Wherever a method is named below, the value is a machine-learned estimate of what it would give, not a calculation or measurement. Some random noise has been added.

Note on a defect pair in rutile SnO2 with an extra Ag atom between lattice sites next to substitutional P on the Sn site: defect-pair binding energy (all species neutral, positive for attraction) with ML-HSE06 is 1.5 eV.
For the first-neighbour pair formed by one Pt atom in place of a host Si atom and the Ta_Si substitutional defect in SiGe, ordered as zinc blende (the real alloy is random), ML-HSE06 gives the complex binding energy (sum of the two neutral formation energies minus that of the neutral pair) as 1.4 eV.
For the binding energy (neutral pair relative to its separate neutral parts, positive if bound) of the first-neighbour pair formed by the Sc_i defect and Cd occupying one Si site in hafnon, HfSiO4, ML-HSE06 yields about 9.0 eV.
Within the ML-HSE06 approximation, the neutral binding energy (referenced to the two isolated neutral defects, positive if pairing is favoured) for Ta occupying one Ti site directly beside Ru at an interstitial site in rutile TiO2 takes the value 0.2 eV.
This section concerns substitutional Al in the interfacial region of CoSi/Ge(001) (remark: an idealized interface), whose interfacial dopant segregation energy in ML-r2SCAN is -1.44 eV.
ML-HSE06 predicts the pair binding energy (neutral charge states, negative if unbound) for one La atom in place of a host Si atom as a nearest neighbour of an extra O atom between lattice sites in silicon to be 1.5 eV.
The ML-HSE06 result for the defect-defect binding energy of a complex of one Ag atom in an interstitial position and one Se atom in place of a host O atom at nearest-neighbour separation in bixbyite Sc2O3 (remark: all defects neutral) is 0.44 eV.
For an overlayer of Rh(001) on O-ended PdCoO2(0001) (delafossite structure) with 1.3e15 Ti atoms per square centimetre at the buried interface (remark: not checked against measurements), we find the ML-r2SCAN interfacial work of separation (both surfaces relaxed, impurity retained by the one that binds it more strongly) to be 5.76 J/m².
The ML-r2SCAN result for the interfacial segregation energy (energy at the preferred interface site, taking the semiconductor interior as zero) of B on the Si sublattice placed at the Hf3Si2-on-Si(111) interface (remark: an idealized interface) is -0.8 eV.
Checked the ML-r2SCAN+rVV10 relaxed work of separation (cost per unit area of detaching the film, with the impurity on the more favourable face) for the RuAl(110)-on-aluminium diboride-type ScB2(10-11) interface carrying 7.2 atoms/nm² of O (remark: this method has passed no lab check, and failed one on pairs that react) and got 1.18 J/m².
For V5Si3 on Ge(001) with a substitutional Te atom at the interface (remark: an idealized interface), the segregation energy per atom (most stable interface position minus a position inside the semiconductor) expected from ML-r2SCAN is about -2.7 eV.
For the interfacial work of separation (both surfaces relaxed, impurity retained by the one that binds it more strongly) for the Co(0001)/ζ-Fe2N-type Mo2C(101) interface with a sheet density of 7.1e14 C atoms per cm² (remark: not checked against measurements), the ML-r2SCAN value is 3.86 J/m2.
